Machine-learning estimates, not calculations

film of Cu₃Au(110) [Pm3̄m] on TiSi₂(021) [Cmcm] | estimated r2SCAN+rVV10 | work of separation: 3.05 J/m²
film of TaGe₂(101̄0) [P6₂22] on Pt(111) [Fm3̄m] | estimated r2SCAN+rVV10 | work of separation: 4.06 J/m²
film of K(111) [Im3̄m] on SnSe₂(0001) [P3̄m1] | estimated r2SCAN+rVV10 (remark: this method failed a lab check: work of separation) | work of separation: 1.09 J/m²
film of Au(111) [Fm3̄m] on Ti₃Ge(101) [I4̄] | estimated r2SCAN+rVV10 | work of separation: 3.43 J/m²
film of TiAl(001) [P4/mmm] on RbCl(100) [Fm3̄m] | estimated r2SCAN+rVV10 (remark: this method failed a lab check: work of separation) | work of separation: 0.33 J/m²
NiAl(110)/MoO₂(100) stack | estimated r2SCAN+rVV10 (remark: this method has passed no lab check, and failed one on pairs that react) | work of separation: 1.81 J/m²
film of Nb₂AlC(101̄0) [P6₃/mmc] on BP(110) [F4̄3m] | estimated r2SCAN+rVV10 (remark: this method failed a lab check: work of separation) | work of separation: 2.19 J/m²
film of Pt(100) [Fm3̄m] on AgGaS₂(103) [I4̄2d] | estimated r2SCAN+rVV10 (remark: this method failed a lab check: work of separation) | work of separation: 2.45 J/m²
film of Nb₃Au(110) [Pm3̄n] on HoMg(100) [Pm3̄m] | estimated r2SCAN+rVV10 | work of separation: 3.31 J/m²
film of AlInP₂(100) [P4̄m2] [zincblende (110)] on BaMgF₄(010) [Cmc2₁] | estimated r2SCAN+rVV10 | work of separation: 0.98 J/m²
film of ScSb(100) [Fm3̄m] on LaMg₃(100) [Fm3̄m] | estimated r2SCAN+rVV10 | work of separation: 1.36 J/m²
film of TiRu(100) [Pm3̄m] on Ta₂O₅(110) [C2/c] | estimated r2SCAN+rVV10 (remark: this method failed a lab check: work of separation) | work of separation: 2.77 J/m²
Ba(110)/NbSi₂(112̄1) stack | estimated r2SCAN+rVV10 (remark: this method has passed no lab check, and failed one on pairs that react) | work of separation: 1.85 J/m²
film of Ru₅Si₃(010) [Pbam] on CaZn₂P₂(101̄1) [P3̄m1] | estimated r2SCAN+rVV10 (remark: this method failed a lab check: work of separation) | work of separation: 1.86 J/m²
film of CaZn₂As₂(0001) [P3̄m1] on V₂O₅(001) [P2₁/m] | estimated r2SCAN+rVV10 | work of separation: 0.6 J/m²
film of Ti₈C₅(011̄2) [R3̄m] on RbCaF₃(100) [Pm3̄m] | estimated r2SCAN+rVV10 (remark: this method failed a lab check: work of separation) | work of separation: 1.34 J/m²